Ru4Ca2BaO11 [C2/c]; ML-r2SCAN; B_0: 145 GPa
Cr3Ni2B4 [P2_1/c]; ML-r2SCAN; B_0: 245 GPa